A fitted model's guesses for real and hypothetical materials:

We ran ML-r²SCAN+rVV10 on monoclinic Cr1 Mg2 Se4 W2 (Pc) (remark: without LO-TO splitting) and found that its highest zone-center phonon frequency is 328 cm-1.
When phosphorus vacancy hopping in monoclinic Mn3 P2 Sr1 (C2/m) (path: the easiest) is calculated with ML-r²SCAN+rVV10 on a learned potential's paths, the migration barrier is 1.44 eV.
When monolayer ZrS3 on Ag(100) is calculated with ML-r²SCAN+rVV10, the unrelaxed work of separation is 0.77 J/m².
We ran an ML model of the study of adsorption in HSE06 (starting from r²SCAN+rVV10's structures) on the orthorhombic Ga2 Nd1 Rh1 (131) surface (Cmcm) and found that its adsorption energy of CO by HSE06 is -1.43 eV.
When neutral Vac<sub>B</sub> in hexagonal B1 Ca3 N3 (P6<sub>3</sub>/mmc) (B-rich) is calculated with ML-DFT-r2SCAN, the formation energy is 5.57 eV.
When the rhombohedral Ca1 P2 Sc4 (01-18) surface (R-3m) is calculated with ML-DFT-r2SCAN, the work function is 3.08 eV.
When the calcite-structured MgCO<sub>3</sub>(10−14)/Pb(111) interface is calculated with ML-r²SCAN+rVV10 with HSE06 band edges, the electron barrier is 2.42 eV.
We ran ML-r²SCAN, quasi-harmonic to first order on orthorhombic Cl4 K1 Mg1 Rb1 (Pnma) and found that its mean linear thermal expansion at 300 K by r2SCAN is 34.2 10⁻⁶/K.
When Cr<sub>Hf</sub> in tetragonal hafnium titanate (I4<sub>1</sub>/a) is calculated with ML-DFT-HSE06 (remark: further charges may be stable), the transition level above valence band (+1/0) is 1.05 eV.
When P4/mbm RbAlF4(001) on P42/mnm MgF2(110), fit 2 is calculated with ML-r²SCAN+rVV10 (remark: this method failed a lab check), the work of separation is 0.14 J/m².
When orthorhombic K2 Li3 Rb4 Sb3 (Cmcm) is calculated with ML-r²SCAN+rVV10, the hole mass is 2.98 m_e.
We ran ML-DFT-r2SCAN on neutral Vac<sub>O</sub> in orthorhombic O6 Pd3 Sr1 (Cmmm) (O-rich) and found that its formation energy is 2.27 eV.